Task: estimate the ML-r²SCAN result for NaCa6GdF16 (P-6m2) (remark: without LO-TO splitting).
Answer: highest-frequency Γ mode without LO–TO splitting 467 cm-1

Task: estimate the ML-HSE06+D3 result for PbAsSeSF (C2/m, #12) (remark: without LO-TO splitting).
Answer: highest-frequency Γ mode without LO–TO splitting 423 cm-1